formula  symmetry  case  theory  remark  result
lead lutetium tantalate  R3, No. 146  -  ML-DFT (r2SCAN)  -  me* 0.63 m_e
melt-quenched amorphous As7Sb36Te57  -  -  an ML model of a learned potential  -  density 5.97 g/cm3
Ca5O4  I4/m  (101) surface  ML-DFT (r2SCAN)  -  surface formation energy 0.68 J m-2
K2NiV2O7  P-42_1m, No. 113  -  ML-r2SCAN+U and HSE06  -  optical dielectric constant 2.93
AuInMoS4  P2, No. 3  -  ML-G0W0 with spin-orbit coupling  -  estimated energy gap 1.45 eV
CdTe2O2F10  P2_1/c, No. 14  -  ML-DFT (r2SCAN)  -  ε_elec from r2SCAN 2.30
a-SiO2/(Lu,Tc)Ox/a-HfO2 (Lu:Tc = 75:25 in the interlayer)  -  -  ML-DFT (r2SCAN)  a learned potential made the glass; this method failed a lab check; the HfO2 is largely crystalline  ΔVth -0.218 V
CuPd (110)/sinoite-type Si2N2O (010)  -  -  ML-r2SCAN+rVV10  this method failed a lab check  interface separation energy 2.06 J m-2
Ti2NiGa2(100)  P4/mbm, No. 127  -  an ML model of the study of adsorption in HSE06 (starting from r2SCAN+rVV10's structures)  -  ΔE_ads(CO) at the HSE06 level -2.55 eV
ErSi/O-terminated diamond (110) contact  -  -  ML-r2SCAN with HSE06 band edges  this method failed a lab check; 4f levels left out  n-type barrier height 2.61 eV
MnAu6In  P4/mmm, No. 123  Au/Mn site exchange, charge: 0  ML-DFT (r2SCAN)  -  energy required to interchange two atoms on nearby lattice sites 0.03 eV
amorphous Si85Mg15 oxynitride with 10% N  -  -  ML-DFT (r2SCAN)  a learned potential made the glass  per-atom formation energy -2.68 eV atom⁻¹
crystalline TiMoN2/HfO2  -  -  ML-DFT (r2SCAN)  a learned potential made the glass; this method failed a lab check  effective work function of the metal on the dielectric 3.82 eV
Ba3Al2Se6  C2/m, No. 12  -  ML-r2SCAN+rVV10  without LO-TO splitting  highest optical phonon frequency at Γ 429 cm-1
dimolybdenum nitride  C2/m, No. 12  -  ML-r2SCAN+rVV10  -  bulk modulus B 320 GPa
Fe7Co3  Cmmm, No. 65  -  ML-DFT-PBEsol  -  intrinsic resistivity at 300 K 3.86 micro-ohm cm
Im-3m Fe(111) on P21/m PbTi3O7(001)  -  -  ML-r2SCAN+rVV10 with HSE06 band edges  this method failed a lab check  n-type barrier height 0.72 eV
InxGa1−xAs (x = 0.5625)/In0.125Ga0.875As0.625Sb0.375 heterostructure grown on GaSb(001)  -  -  ML-HSE06 with spin–orbit coupling  this method failed a lab check  VBO (In0.5625Ga0.4375As relative to In0.125Ga0.875As0.625Sb0.375) -0.28 eV
amorphous Ge16Te60S24  -  -  ML-r2SCAN+rVV10  a learned potential made the glass  energy of formation ΔEf -0.02 eV atom⁻¹
NaVTeO6  P-31c, No. 163  -  ML-hybrid DFT (HSE06)  -  estimated energy gap 2.99 eV
GdMn4N3  P6_3/mmc, No. 194  neutral N-site vacancy, N-rich conditions  ML-DFT (r2SCAN)  -  energy of formation 1.94 eV
Mo (110)/1L BiOCl junction  -  -  ML-r2SCAN+rVV10 with HSE06 band edges  this method failed a lab check  n-type barrier height -0.43 eV
CsNpTl7BrCl11  P-1  -  ML-r2SCAN+rVV10  -  effective hole mass 2.47 m_e
Y9Ti4  I4/m, No. 87  -  ML-DFT (r2SCAN)  -  intrinsic resistivity at 300 K 204 micro-ohm cm
Ni (001)/wurtzite-type ZnO (10−10)  -  -  ML-r2SCAN+rVV10  this method failed a lab check  interface separation energy 2.15 J m-2
MnCr2ZrSb6  I41/amd  (001) surface  ML-DFT (r2SCAN)  -  electron work function 4.60 eV
MgB4 (001) [Pnma]/In6WO12 (12-3-1) [R-3]  -  -  ML-r2SCAN+rVV10  this method failed a lab check  work of separation per unit area 2.43 J m-2
Co (0001)/V-ended A15-type V3Si (001)  -  -  ML-r2SCAN+rVV10  this method failed a lab check  interface separation energy 4.34 J m-2
gallium nitride  P6_3mc, No. 186  Eu-for-Ga substitution  ML-r2SCAN with HSE06 band edges  further charges may be stable  (0/-1) defect level above the top of the valence band 2.95 eV
PtZnP6  C2/m, No. 12  -  ML-DFT (r2SCAN)  -  estimated energy gap 0.00 eV
Be0.7P0.3O1.15/GaN interface  -  -  ML-r2SCAN with hybrid band edges  a learned potential made the glass; this method failed a lab check  conduction-band offset ΔEc (barrier for electrons) 3.86 eV
AcInN2  P2_1/c, No. 14  -  ML-DFT (r2SCAN)  -  bulk modulus B 100 GPa